Surrogate-model predictions

surrogate r2SCAN+rVV10 gives the Fe2B(001)/Zn(0001) interface a W_sep of 3.12 J m⁻².